These calculated values have been blurred a little, so none is exact

| Formula | Space group | System | Functional | Remark | Result |
|---|---|---|---|---|---|
| β-Ga2O3 | - | complex of a S_O substitution and Zn in place of one Ga atom | approximate HSE06 | S_O(+4) may not be converged; the host may rearrange around S_O(+4) | binding energy (positive if they attract) (S_O(+4) + Zn_Ga(-1) → S_O–Zn_Ga(+3)) 1.94 eV |
| hafnon, HfSiO4 | - | Y-on-Hf substitution next to interstitial H | approximate HSE06 | - | association energy for Y_Hf(-1) + H_i(+1) → Y_Hf–H_i(0) 0.7 eV |
| zinc-blende SiGe | - | Sn_Ge-O_i complex, an ordered alloy | approximate HSE06 | Sn_Ge–O_i(0) can rearrange into a lower defect; Sn_Ge(0) can rearrange into a lower defect | energy released by the reaction Sn_Ge(0) + O_i(0) → Sn_Ge–O_i(0) -0.08 eV |
| rock-salt MgO | - | Ga in place of one Mg atom beside Al on the Mg site | approximate HSE06 | - | binding energy (positive if they attract) (Fermi level at mid-gap) -0.22 eV |
| α-quartz SiO2 | - | B substituting for Si in the first coordination shell of the Zr_Si substitutional defect | approximate HSE06 | - | charge-conserving binding energy for B_Si(-1) + Zr_Si(0) → B_Si–Zr_Si(-1) 0.26 eV |
| hexagonal La2O3 | - | Ge at a site normally held by La as a nearest neighbour of the Si_La substitutional defect | approximate HSE06 | - | pair binding energy (Ge_La(-1) + Si_La(+1) → Ge_La–Si_La(0)) 1.15 eV |
| diamond cubic Si | Fd-3m | Au substituting for Si next to a Si_i interstitial | approximate HSE06 | Au_Si–Si_i(0) has rearranged away from the named sites | E_B (neutral) 3.32 eV |
| ZrSiO4 | I41/amd | Al on Si's site next to interstitial H | approximate HSE06 | - | binding energy (positive if they attract) (Al_Si(-1) + H_i(-1) → Al_Si–H_i(-2)) -0.26 eV |
| wurtzite GaN | - | C on the Ga site next to a F_N substitution | approximate HSE06 | - | binding energy (positive if they attract) (C_Ga(+1) + F_N(+1) → C_Ga–F_N(+2)) 1.68 eV |
| wurtzite AlN | - | gallium atom occupying an aluminum site next to a titanium atom occupying an aluminum site | approximate HSE06 | - | equilibrium binding energy at the conduction band's bottom -0.05 eV |
| alpha-Al2O3 | R-3c | lanthanum on the aluminum site beside a Ca_Al substitution | approximate HSE06 | - | binding energy (positive if they attract) (Ca_Al(+1) + La_Al(+1) → Ca_Al–La_Al(+2)) 0.27 eV |
| wurtzite ZnO | P63mc | complex of Li substituting for Zn and the Zn vacancy | approximate HSE06 | a level of Li_Zn(0) may be missing; Li_Zn probably holds its hole too weakly here | neutral complex dissociation energy 0.64 eV |
| polar orthorhombic HfO2 | Pca21 | Si_Hf-O_i pair | approximate HSE06 | the host may rearrange around O_i(+2) | fixed-charge binding energy for Si_Hf(0) + O_i(+2) → Si_Hf–O_i(+2) 1.73 eV |
| α-SnO | - | K on the Sn sublattice immediately neighbouring a single Ga atom replacing Sn | approximate HSE06 | - | reaction energy gain for Ga_Sn(+1) + K_Sn(-1) → Ga_Sn–K_Sn(0) 0.44 eV |
| cassiterite (SnO2) | - | In substituting for Sn immediately neighbouring the In_Sn substitutional defect | approximate HSE06 | - | binding energy (positive if they attract) (In_Sn(0) + In_Sn(+1) → In_Sn–In_Sn(+1)) 0.26 eV |
| diamond | - | first-neighbour pair formed by Mg substituting for C and N occupying one C site | approximate HSE06 | - | complex binding energy, Mg_C(0) + N_C(+1) → Mg_C–N_C(+1) 2.84 eV |
| zinc-blende AlAs | F-43m | nearest-neighbor pair of a Be_Al substitution and a Be_Al substitution | approximate HSE06 | - | binding energy (positive if they attract) (Be_Al(-1) + Be_Al(-1) + 2 h⁺ → Be_Al–Be_Al(0)) 0.63 eV |
| ZB InP | - | vacant P site with Cd occupying one In site as its nearest neighbour | approximate HSE06 | - | binding energy for Cd_In(-1) + v_P(+1) → Cd_In–v_P(0) 1.13 eV |
| Hf0.5Zr0.5O2 in hafnia's polar orthorhombic form, with Hf and Zr in alternate (001) planes | - | Al substituting for Hf with interstitial H as its nearest neighbour | approximate HSE06 | - | binding energy of the complex formed via Al_Hf(0) + H_i(+1) → Al_Hf–H_i(+1) 0.38 eV |
| bixbyite In2O3 | - | nearest-neighbor pair of substitutional Zr on the In sublattice and a Ga atom occupying an In site | approximate HSE06 | - | energy lowering upon pairing, Ga_In(0) + Zr_In(+1) → Ga_In–Zr_In(+1) -0.09 eV |
| cubic BN | - | Be on B's site next to C on N's site | approximate HSE06 | - | E_B (neutral) 1.69 eV |
| 4H-SiC | - | nearest-neighbour pair of the P_C substitutional defect and the O-on-C substitution | approximate HSE06 | - | binding energy (positive if they attract) (O_C(0) + P_C(+1) → O_C–P_C(+1)) 1.44 eV |